Estimated by a model fitted to DFT

Task: estimate the ML-r²SCAN+rVV10 result for trigonal Si$_3$N$_4$(10$\bar{1}$0) on cubic MgAl$_2$O$_4$(110).
Answer: interface separation energy 3 J/m2

Q: What does ML-r²SCAN+rVV10 give for orthorhombic NiSi(011) on orthorhombic PdSi(111)?
A: The interface separation energy is 2.4 J/m2.